{"formula": "Ca₃AgCl₈", "sg": "C2/m", "xc": "ML-r2SCAN+rVV10", "predicted energy band gap [eV]": 0.43}
{"formula": "Rh₆Ga₆Zn₂Ca₇", "sg": "Immm", "xc": "ML-DFT (r2SCAN)", "predicted energy band gap [eV]": 0.00}